C5H10Ag2N4S2 in P2/c / ML-r2SCAN+rVV10 / hole mass 2.8 m_0